# Values estimated by a neural network for known or invented materials

Compound; Symmetry; Theory; Room-temperature resistivity [μΩ cm]
Tm₄BS₃; Cmmm, #65; ML-PBEsol + spin-orbit coupling; 22.9
La₃Sn₄; I-43d, #220; ML-r2SCAN meta-GGA; 208
TiFeGe; Ima2, #46; ML-r2SCAN meta-GGA; 99
SrAgP₂Se; R3m, #160; ML-r2SCAN meta-GGA; 61
Pd9Ag2Au; P4/mmm; ML-r2SCAN meta-GGA; 9.5
Sc₂In₂₇B₄; I4/mmm, #139; ML-r2SCAN meta-GGA; 51
Sc₃IrMn₃Ge₂; P-62m, #189; ML-r2SCAN meta-GGA; 106
Sc₆Se₅; C2/m, #12; ML-r2SCAN meta-GGA; 102
BaCo₂P₄; Immm, #71; ML-r2SCAN meta-GGA; 35.9
IrW₃; P4/mmm, #123; ML-PBEsol + spin-orbit coupling; 13.6
Ta₂Rh₅; R-3m, #166; ML-r2SCAN meta-GGA; 28.5
TiScN₂; R-3m, #166; ML-r2SCAN meta-GGA; 14.9
AcCuGa₄; Pmma, #51; ML-r2SCAN meta-GGA; 39.1
YIr3C2; P6/mmm; ML-r2SCAN meta-GGA; 59
Rh₃Sn₂Bi; P-62m, #189; ML-r2SCAN meta-GGA; 14.0
hafnium tin carbide; P6₃/mmc, #194; ML-r2SCAN meta-GGA; 14.9
HoCuP; P-62m, #189; ML-r2SCAN meta-GGA; 44.6
CaAl2Sn2; I4/mmm; ML-DFT (PBEsol); 32.4
La₃ZnSi₂; Cmcm, #63; ML-r2SCAN meta-GGA; 144
Nb₂Te₂S; P2₁/m, #11; ML-r2SCAN meta-GGA; 209
Sm₂BiPt; R-3m, #166; ML-r2SCAN meta-GGA; 47
La₉SiSn₅P₂; C2/c, #15; ML-PBEsol + spin-orbit coupling; 194
K₄Ta₂Ni₂Te₅As₅; P4/mbm, #127; ML-r2SCAN meta-GGA; 112
Ta₇NbO₈; Fm-3m, #225; ML-r2SCAN meta-GGA; 48